Machine-learning estimates, not calculations

{"compound": "RbN₃(100) (I4/mcm)/PtS₂(0001) (P3̄m1)", "method": "ML-estimated r2SCAN+rVV10", "work of separation [J/m²]": 0.3}
{"compound": "Ac(100) (Fm3̄m)/Co₂MnSi(111) (Fm3̄m)", "method": "ML-estimated r2SCAN+rVV10", "work of separation [J/m²]": 3.2}
{"compound": "Pm-3n V3Sn(100) on Fddd TiSi2(111)", "method": "ML-estimated r2SCAN+rVV10", "work of separation [J/m²]": 3.6}
{"compound": "Ni(111) on an YPO₄(100) substrate", "method": "ML-estimated r2SCAN+rVV10", "remark": "this method failed a lab check: a work of adhesion's change between two substrates", "work of separation [J/m²]": 0.9}
{"compound": "Ag₃Sn(001) (Pmmn)/Te(101̄0) (P3₁21)", "method": "ML-estimated r2SCAN+rVV10", "remark": "this method failed a lab check: work of separation", "work of separation [J/m²]": 0.6}
{"compound": "Ba₂ZnN₂(101) (I4/mmm)/TeO₃(112̄0) (R3̄c)", "method": "ML-estimated r2SCAN+rVV10", "work of separation [J/m²]": 1.7}
{"compound": "Im-3m Cr(100) on Fm-3m LaH2(111)", "method": "ML-estimated r2SCAN+rVV10", "work of separation [J/m²]": 1.4}
{"compound": "Cmcm CaAg(010) on Pmn21 Cu2CdSiS4(110)", "method": "ML-estimated r2SCAN+rVV10", "remark": "this method failed a lab check: work of separation", "work of separation [J/m²]": 1.2}
{"compound": "LaMg(110) (Pm3̄m)/Al₂TiO₅(010) (Cmcm)", "method": "ML-estimated r2SCAN+rVV10", "remark": "this method failed a lab check: work of separation", "work of separation [J/m²]": 1.6}
{"compound": "NbAu₂(112̄0) (P6/mmm)/Ba₂ZnN₂(001) (I4/mmm)", "method": "ML-estimated r2SCAN+rVV10", "remark": "this method failed a lab check: work of separation", "work of separation [J/m²]": 1.3}
{"compound": "CoSi₂(111) (Fm3̄m)/YCu₅(101̄0) (P6/mmm)", "method": "ML-estimated r2SCAN+rVV10", "work of separation [J/m²]": 2.9}
{"compound": "I41/amd Mo2N(001) on P-6m2 NbN(10-10)", "method": "ML-estimated r2SCAN+rVV10", "work of separation [J/m²]": 4.1}
{"compound": "CdBr₂(0001) (P6₃mc)/ThOS(001) (P4/nmm)", "method": "ML-estimated r2SCAN+rVV10", "work of separation [J/m²]": 0.2}
{"compound": "HfSiS(001) (P4/nmm)/Th(100) (Fm3̄m)", "method": "ML-estimated r2SCAN+rVV10", "work of separation [J/m²]": 2}
{"compound": "Fm-3m Pt(111) on P4/nmm BaHI(001)", "method": "ML-estimated r2SCAN+rVV10", "remark": "this method failed a lab check: work of separation", "work of separation [J/m²]": 0.8}
{"compound": "CuZn(110) on a ZrSiO₄(100) substrate", "method": "ML-estimated r2SCAN+rVV10", "remark": "this method failed a lab check: a work of adhesion's change between two substrates", "work of separation [J/m²]": 0.8}